These calculated values have been blurred a little, so none is exact

According to approximate r²SCAN, migration of the In interstitial in Sc2O3 (space group #206) (bixbyite, q=+1) has an E_mig for 3D diffusion of 1.35 eV.

At the approximate HSE level, migration of the N interstitial in MoS2 (space group #194) (bulk 2H, q=0, unpaired electrons: 1) shows a migration barrier in the (0 0 1) plane of 2.3 eV.

At the approximate r²SCAN level, migration of the P interstitial in SiC (space group #186) (4H, q=-1) shows a migration barrier in the (0 0 1) plane of 1.8 eV.

At the approximate r²SCAN level, Ta migration by the vacancy mechanism in TiN (space group Fm-3m) (rock-salt, on Ti's site, paired with a vacancy of Ti) shows an E_mig for 3D diffusion of 5.11 eV.

According to approximate HSE, diffusion of the Fe_B-V_B complex in BAs (space group #216) (zinc-blende, q=-3, unpaired electrons: 1) (remark: If the spin changes on the way, to 3 unpaired electrons, the barrier in r2SCAN could be as low as 2.51 eV; In HSE06 the form with 3 unpaired electrons is 0.38 eV lower, and its own barrier is 2.86 eV; In r2SCAN, in the smaller cell, this record's own spin lies at only 2.30 eV at the highest saddle of the path with 3 unpaired electrons) has an E_mig for 3D diffusion of 2.98 eV.

According to approximate r²SCAN, diffusion of the S_O-V_O complex in Al2O3 (space group #167) (corundum, q=0) (remark: At the highest saddle the closed shell isn't the lowest electronic state) has a migration barrier in the (0 0 1) plane of 4.43 eV.

At the approximate r²SCAN level, diffusion of the Ti_Ga-V_Ga complex in GaN (q=-2) shows a migration barrier in the (0 0 1) plane of 2.35 eV.

According to approximate r²SCAN, Ag migration by the interstitial mechanism in HfZrO4 (space group Pc) (ordered ferroelectric, charge +2, unpaired electrons: 1) has a barrier to migration in the [1 0 0] direction of 1.38 eV.

According to approximate r²SCAN, diffusion of the F_O-V_O complex in Y2O3 (space group #206) (bixbyite, q=+3) (remark: The guest and the vacancy have formal charges of one sign, so they may repel, and be kept together only by the definition) has an E_mig for 3D diffusion of 1.23 eV.

At the approximate r²SCAN level, Pd migration by the interstitial mechanism in SnO (space group P4/nmm) (tetragonal, charge 0) shows a migration barrier in the (0 0 1) plane of 0.94 eV.

According to approximate HSE, N migration by the interstitial mechanism in MgO (space group Fm-3m) (rock-salt, charge +1, unpaired electrons: 2) has an E_mig for 3D diffusion of 1.96 eV.

At the approximate r²SCAN level, Ge migration by the interstitial mechanism in BeO (space group P63mc) (wurtzite, charge 0) shows a migration barrier in the (0 0 1) plane of 1.33 eV.

At the approximate r²SCAN level, Si migration by the interstitial mechanism in LaAlO3 (space group R-3c) (rhombohedral, charge 0) (remark: r2SCAN's barrier changed by -0.34 eV from the smaller supercell to the larger, so it may not be converged in the cell's size) shows an E_mig for 3D diffusion of 1.53 eV.

At the approximate r²SCAN level, migration of the He interstitial in Ti (space group #194) (hcp) shows an E_mig for 3D diffusion of 0.01 eV.

At the approximate r²SCAN level, Pt migration by the vacancy mechanism in Al (space group Fm-3m) (fcc, on Al's site, paired with a vacancy of Al) shows an E_mig for 3D diffusion of 1.02 eV.

According to approximate r²SCAN, diffusion of the In_W-V_W complex in W has an E_mig for 3D diffusion of 2.57 eV.

According to approximate HSE, migration of the Au interstitial in La2O3 (space group #164) (hexagonal, q=-1) (remark: In r2SCAN a form with the displaced host atom further from the guest, or the host further rearranged, lies up to 0.2 eV below the lowest compact form) has a migration barrier in the (0 0 1) plane of 0.63 eV.

According to approximate r²SCAN, migration of the Ti interstitial in ZnSe (q=+1, unpaired electrons: 3) (remark: The search reached its limit of time before it had tried every likely hop, so a lower path is likelier than usual; If the spin changes on the way, to 1 unpaired electrons, the barrier in r2SCAN could be as low as 1.28 eV) has an E_mig for 3D diffusion of 1.11 eV.

According to approximate r²SCAN, migration of the Ru interstitial in GaP (q=0, unpaired electrons: 2) has an E_mig for 3D diffusion of 0.32 eV.

According to approximate r²SCAN, Hf migration by the interstitial mechanism in CaF2 (space group Fm-3m) (fluorite-type, charge +4) (remark: 3 of the search's elastic bands or relaxations gave no result, which could hide a lower path; In r2SCAN a form with the displaced host atom further from the guest, or the host further rearranged, lies up to 0.7 eV below the lowest compact form; The r2SCAN search in 324 sites also met a path whose top is at only about 2.3 eV) has an E_mig for 3D diffusion of 3.15 eV.

At the approximate HSE level, diffusion of the Cl_O-V_O complex in In2O3 (space group #206) (bixbyite, q=+3) shows an E_mig for 3D diffusion of 2.03 eV.

At the approximate r²SCAN level, migration of the Si interstitial in ordered In0.5Ga0.5As (space group #115) (ordered zinc-blende, q=+2) shows a migration barrier in the (0 0 1) plane of 0.61 eV.

At the approximate r²SCAN level, Pd migration by the interstitial mechanism in SrTiO3 (space group I4/mcm) (tetragonal, charge +2) shows an E_mig for 3D diffusion of 2.95 eV.

According to approximate HSE, Ge migration by the interstitial mechanism in BN (space group P63/mmc) (hexagonal, charge +2) has a migration barrier in the (0 0 1) plane of 0.49 eV.